In place of calculations or measurements, all entries below give a machine-learned model's estimate of what the named method would yield. Some random noise has been added.

The table lists the estimated r2SCAN meta-GGA relaxed work of separation (cost per unit area of detaching the film, with the impurity on the more favourable face) for K(110) deposited over hydrogen at 0.86 monolayer coverage on FeB-structured TiSi(001) (remark: not checked against measurements) as about 0.88 J m-2.
Modelling a single hafnium interstitial attached to a single SV defect in diamond cubic Si (Fd$\bar{3}$m) (remark: all defects neutral) with estimated HSE06 hybrid DFT, one finds that the interstitial-to-cluster binding energy is about 2.97 eV.
The entry for one gold atom in an interstitial position sitting between the Cr3Si (A15) film and the Si(001) surface (remark: an idealized interface) records the estimated r2SCAN meta-GGA interfacial dopant segregation energy as -2.2 eV.
In estimated r2SCAN meta-GGA, the work of adhesion (energy per area to part the interface into relaxed surfaces, leaving the impurity where the energy is lower) associated with Fe(110)/Pd-terminated delafossite-structured PdCoO2(0001) with manganese at 13.1 atoms per nm² between film and substrate (remark: not checked against measurements) is 4.8 J m-2.
We report the estimated HSE06 hybrid DFT binding energy E_b (positive = bound) for neutral defects for a Zr interstitial defect neighboring a Sr vacancy in tetragonal strontium titanium trioxide (I4/mcm) as 8.1 eV.
Estimated r2SCAN meta-GGA interface segregation energy (referenced to the dopant inside the semiconductor, negative if the best interface site attracts it) for an interstitial carbon atom at the interface of SiGe(001) with an overlayer of Yb3Si5 (remark: an idealized interface): about -2.34 eV.
The predicted binding energy E$_b$ (positive means attraction) for neutral pair from neutral constituents for a pair made of Ga on the Sn site and an interstitial Al atom in α-tin monoxide, using estimated HSE06 hybrid DFT, is about 1.4 eV.
Method: estimated HSE06 hybrid DFT; property: pair binding energy for neutral defects (positive = bound); structure: hydrogen at an interstitial site neighboring an antimony-for-sulfur substitution (H_i–Sb_S) in 2H-MoS2; value: about 1.1 eV.
System: the vacancy-dopant cluster B2N2V in α-Ge (remark: all defects neutral); functional: estimated HSE06 hybrid DFT; total binding energy: 3.78 eV.
For interstitial vanadium complexed with Ge-site O in zinc-blende Si<sub>0.5</sub>Ge<sub>0.5</sub> (ordered alloy), we find the estimated HSE06 hybrid DFT binding energy for neutral defects (positive if bound) to be about 2.4 eV.
In this work, the binding energy (positive if they attract) (between neutral defects) for the boron-zirconium pair (B_Al–Zrᵢ) in alpha-Al₂O₃ at the estimated HSE06 hybrid DFT level is 4.7 eV.
In estimated HSE06 hybrid DFT, the pair binding energy for neutral defects (positive = bound) associated with a pair made of chlorine incorporated on the arsenic sublattice and bromine incorporated on the arsenic sublattice in cubic gallium monoarsenide is 0.0 eV.
Turning to interstitial Al next to interstitial Zr in zinc-blende ZnSe (F-43m), the estimated HSE06 hybrid DFT association energy (positive = bound) for neutral defects amounts to about 1.40 eV.
